Estimates for ideal, clean interfaces

Compound; Theory; Remark; Ideal work of separation [J/m2]
rutile-type iridium oxide (110)/face-centered cubic aluminum (110) stack; ML-r²SCAN+rVV10; -; 3.62
cubic titanium nitride (100)/trigonal SrMg₂As₂ (101̄1) stack; ML-r²SCAN+rVV10; this method failed a lab check: work of separation; 0.72